Machine-learning estimates, not calculations

estimated r²SCAN gives interstitial Au (Au_i) diffusion in Si2N2O [Cmc2_1, orthorhombic] (orthorhombic, neutral) a migration barrier of 0.52 eV. ML-estimated r²SCAN gives As migration by the interstitial mechanism in AlN [P63mc] (wurtzite, charge +1) a migration barrier of 1.17 eV. ML-r²SCAN predicts that Al migration by the interstitial mechanism in ZrSiO4 [I41/amd] (zircon-type, charge +1) has a migration barrier of 1.21 eV. ML-estimated HSE06 gives Vac_O-mediated F_O diffusion in Sc2O3 [Ia-3, cubic] (bixbyite, +3 charge state) a migration barrier of 1.13 eV.